cubic iron (Fe) (I-43m, #217), dilute Sn solute by ML-r²SCAN => E<sub>sol</sub> relative to the pure solute element 0.69 eV
1L-GaSe supported on Ru(0001) by ML-r²SCAN+rVV10 => unrelaxed separation energy per unit area 1.14 J/m²
triclinic BeTi<sub>9</sub>N<sub>9</sub> (P-1, #2), (001)-oriented surface by ML-r²SCAN => vacuum work function 2.92 eV
monoclinic NaAgSn<sub>2</sub>As<sub>2</sub>O<sub>10</sub> (C2/c, #15) by ML-HSE06 => electronic part of the relative permittivity (ε<sub>el</sub>) 3.22